Machine-learning estimates, not calculations

According to ML-r²SCAN+rVV10, cubic potassium selenide (111) on top of titanium dioxide (101) (P42/mnm) has a work of separation of 0.35 J/m².